- Y₃Tl₅Ir₂O₁₃ (No. 217), Tl and Ir on each other's sites, charge: 0: ML-r²SCAN formation energy of a close antisite pair 2.7 eV